Surrogate-model predictions

Calculations on hafnium-site tungsten adjacent to potassium at an interstitial site in baddeleyite-type HfO2 with ML-estimated HSE06 hybrid DFT yield a pairing energy (> 0 is attractive) for W(Hf)^3- + K(i)^0 -> (W(Hf)–K(i))^3- of 1.29 eV. Calculations on silicon-site boron adjacent to carbon-site niobium in 3C-SiC (space group F-43m) with surrogate HSE06 hybrid DFT yield a pairing energy (> 0 is attractive) for B(Si)^0 + Nb(C)^2+ -> (B(Si)–Nb(C))^2+ of 2.26 eV.